Surrogate-model predictions

Crystal	Case	Functional	Remark	Transition level above valence band (0/-1) [eV]
monoclinic HfO2	Na at an interstitial site adjacent to an Ag-on-Hf substitution	surrogate HSE06	shallow levels aren't counted	1.43